Estimated by a model fitted to DFT

With ML-r2SCAN meta-GGA, we obtain for zirconium-vacancy-assisted migration of zirconium-site beryllium in ZrO2 (#14) (monoclinic, -6 charge state) a migration barrier of 1.83 eV.
With ML-predicted HSE06 hybrid DFT, we obtain for In on Si's site next to Sn on Ge's site in zinc-blende SiGe (F-43m) (an ordered alloy) a binding energy Eb (n-type limit, EF = Ec, energy cost of separating the pair) of -0.08 eV.
With ML-predicted HSE06 hybrid DFT, we obtain for a nearest-neighbor Mg(Ga)–V(In) pair in CuAu-type InGaAs2 (long-range-ordered alloy) a binding energy Eb (Mg(Ga) (q = -1) + V(In) (q = 0) + h⁺ ⇌ (Mg(Ga)-V(In)) (q = 0), energy cost of separating the pair) of 0.95 eV.
With ML-HSE06 hybrid DFT, we obtain for a nearest-neighbor Al(Ca)–V(Ca) pair in fluorite CaF2 (remark: shallow levels aren't counted) a (+2/+1) CTL above the VBM of 0.77 eV.